Surrogate-model predictions

P4132 Ta3Al2C(110) on Im-3m Na(110) / ML-predicted r2SCAN+rVV10 / W$_{sep}$ 1.4 J m-2